Estimated by a model fitted to DFT

Crystal; Theory; Remark; Work of separation [J/m²]
tetragonal CoPt(100)/hexagonal Tm(0001) junction; ML-estimated r²SCAN+rVV10; -; 4.98
tetragonal WB(001)/cubic LiZn(111) junction; ML-estimated r²SCAN+rVV10; -; 2.12
cubic TmN(100)/rhombohedral RbLaO₂(101̄4) junction; ML-estimated r²SCAN+rVV10; -; 0.68
Os(0001)/Ti-terminated PbTiO₃(100) interface; ML-estimated r²SCAN+rVV10; this method failed a lab check: a work of adhesion's change between two substrates; 2.03
tetragonal Bi₂O₂Te(101)/orthorhombic BaZnOS(110) junction; ML-estimated r²SCAN+rVV10; -; 0.97
hexagonal Nb₄AlC₃(0001)/monoclinic YTaO₄(001) junction; ML-estimated r²SCAN+rVV10; this method failed a lab check: work of separation; 2.01
cubic Cu(110)/hexagonal TaSi₂(101̄0) junction; ML-estimated r²SCAN+rVV10; -; 3.34
Fm-3m Li2Se(110) on Fd-3m Ca2Nb2O7(110); ML-estimated r²SCAN+rVV10; -; 0.54
cubic MgS(100)/cubic Na₂Te(111) junction; ML-estimated r²SCAN+rVV10; -; 0.26
tetragonal SrGa₄(112)/cubic SnTe(100) junction; ML-estimated r²SCAN+rVV10; this method failed a lab check: work of separation; 0.84
cubic Ti₃AlC(110)/cubic LuPd(110) junction; ML-estimated r²SCAN+rVV10; -; 3.03
cubic ScNi₂(110)/hexagonal VP(101̄0) junction; ML-estimated r²SCAN+rVV10; -; 3.53
tetragonal BaCu₂O₂(001)/cubic ZnGa₂O₄(100) junction; ML-estimated r²SCAN+rVV10; -; 2.14
Pm-3m LaMg(110) on Fm-3m NiSi2(110); ML-estimated r²SCAN+rVV10; -; 3.05
tetragonal Co₂B(101)/cubic Ta(111) junction; ML-estimated r²SCAN+rVV10; -; 4.87
P-31m BaSb2O6(10-12) on Pnma BaCO3(101); ML-estimated r²SCAN+rVV10; -; 1.04